RuMg2CoAu in I4mm
functional: ML-r²SCAN
cohesive energy of the solid: 3.70 eV per atom

Mg2SnSe4 in Fd-3m
functional: ML-r²SCAN+rVV10
cohesive energy of the solid: 3.54 eV per atom

PdRh3Al2 in P4/mmm
functional: ML-r²SCAN
cohesive energy of the solid: 5.36 eV per atom

CeIr3Sn2 in P6mm
functional: ML-r²SCAN
cohesive energy of the solid: 5.88 eV per atom

Ir3Ni4Zn2 in P-3m1
functional: ML-r²SCAN
cohesive energy of the solid: 4.84 eV per atom

Mn2PdTe6 in P-31m
functional: ML-r²SCAN+rVV10
cohesive energy of the solid: 3.29 eV per atom

V4GeAs4Se4 in C2/m
functional: ML-r²SCAN
cohesive energy of the solid: 3.96 eV per atom

V3MnFe12 in P4/mmm
functional: ML-r²SCAN
cohesive energy of the solid: 4.60 eV per atom